Surrogate-model predictions

formula; method; remark; work of interfacial separation [J m-2]
P6/mmm MgB2(10-11) on Fd-3m YNi2(111); estimated r²SCAN+rVV10; -; 3.13
tetragonal TiAlN2(001) [rock salt (100)] on B1 TbTe(100); estimated r²SCAN+rVV10; -; 1.14
tetragonal NbPd3(001) on B2 LiTl(100); estimated r²SCAN+rVV10; -; 2.19
body-centered cubic Na(100) on hexagonal Zr(10-11); estimated r²SCAN+rVV10; -; 1.11
hexagonal Co(10-11) on cubic LaTe(100); estimated r²SCAN+rVV10; -; 2.28
monoclinic Ni5Ge3(110) on hexagonal Zr(10-11); estimated r²SCAN+rVV10; -; 4.21
cubic NaBr(100) on tetragonal PbF4(001); estimated r²SCAN+rVV10; -; 0.45
Fddd TiGe2(010) on Fm-3m TiC(100); estimated r²SCAN+rVV10; -; 1.69
hexagonal YB2(10-11) on marcasite-type OsSb2(101); estimated r²SCAN+rVV10; this method failed a lab check: work of separation; 2.53
cubic InP(110) on rhombohedral CaPtF6(01-12); estimated r²SCAN+rVV10; -; 0.7
3C-Ag(111) on orthorhombic Y3Ge5(010); estimated r²SCAN+rVV10; -; 1.56
cubic NdB6(111) on cubic LaH2(110); estimated r²SCAN+rVV10; -; 1.26